README: all listed values are machine-learned estimates of what the stated method would give and should not be cited as calculations or measurements. Some random noise has been added.

Based on estimated r2SCAN+rVV10, the impurity-modified work of separation for the W (110)/B-terminated W2B (001) (CuAl2 structure) junction incorporating Si at 14.6 atoms per nm² (remark: this method has passed no lab check, and failed one on pairs that react) is estimated at 2.99 J/m^2.
Modelling the interface between Ag (001) and SiO2 (0001) (quartz structure) containing a sheet density of 8.8e14 S atoms per cm² (remark: not checked against measurements) with estimated DFT-r2SCAN, one finds that the relaxed separation work is about 0.1 J/m^2.
For Zr on Si's site next to interstitial Co in diamond cubic Si (Fd-3m), estimated DFT-HSE06 gives the binding energy (positive means attraction) for neutral pair from neutral constituents as 1.4 eV.
For the (Ni$_{\mathrm{i}}$–B$_{\mathrm{Si}}$) defect complex in diamond cubic Si (Fd$\bar{3}$m, #227), estimated DFT-HSE06 gives the complex binding energy (neutral defects, isolated defects minus complex) as 1.1 eV.
Within estimated DFT-HSE06, the pair binding energy (neutral defects, positive if bound) for the (Au_i + Mn_i) complex in HfSiO4 (I4_1/amd, tetragonal) comes to 2.7 eV.
Within estimated DFT-r2SCAN, the work of adhesion (energy per area to part the interface into relaxed surfaces, leaving the impurity where the energy is lower) for Na (110) bonded to B-terminated TiB2 (0001) (aluminium diboride structure) with 7.0e14 atoms/cm² of H in between (remark: not checked against measurements) comes to about 1.39 J/m^2.
